Estimates, from a fitted model

Columns: ML-estimated highest phonon frequency [cm-1]; ML-estimated Young's modulus [GPa]; ML-estimated bulk modulus B [gigapascals]
FeO4SiSr is 985 120 103
NaSm(WO4)2 is 921 100 106
NbFeWO<sub>7</sub> is 960 130 127
Ag<sub>1.99</sub>Cu<sub>0.01</sub>Cd<sub>0.95</sub>Fe<sub>0.05</sub>SnS<sub>4</sub> is 341 42 53
tetragonal Ba<sub>2</sub>ZnTeO<sub>6</sub> (I4/m) is 720 140 132
SrLa<sub>2</sub>O<sub>4</sub> is 549 120 91
Ba<sub>2</sub>AgB<sub>3</sub> is 803 71 49.5
ZnHN is 2537 80 56
Rb<sub>2</sub>PdBr<sub>4</sub> (rubidium tetrabromopalladate(II)) is 241 16 12.1
In<sub>4</sub>S<sub>2.4</sub>Se<sub>0.6</sub> is 277 49 35.4
S6TmY3 is 352 90 75
YFeAg<sub>4</sub>AsO<sub>3</sub> is 486 80 95
CaMnP2 is 378 110 71
BaAgO4 is 830 50 51
Co0.01F6NaRb2Sc0.99 (Fm-3m) is 500 62 42.9
MnPAs<sub>1.14</sub>Se<sub>1.86</sub> is 469 51 34.5
Li<sub>2</sub>PtN<sub>2</sub> is 694 160 106
CoCsSe<sub>2</sub> is 303 31 24.1
Hg<sub>3</sub>B<sub>2</sub>H<sub>8</sub>O<sub>10</sub> is 3281 40 39.6
C<sub>0.25</sub>N<sub>0.75</sub> is 2580 19 12.5
Ca<sub>2</sub>I<sub>15</sub>Rb<sub>5</sub>Ti<sub>2</sub> is 210 16 12.4
C<sub>16</sub>H<sub>8</sub>Ag<sub>2</sub>Br<sub>2</sub>O<sub>2</sub> is 3320 16 13.7
BaSnGeO<sub>5</sub> is 871 120 95
La<sub>2</sub>W<sub>3</sub>O<sub>9</sub> is 756 180 148